| formula | functional | n-type Schottky barrier [eV] |
|---|---|---|
| Ni(001) on NaCl(110) (rock salt structure) | ML-r2SCAN+rVV10 with HSE06 band edges | 2.27 |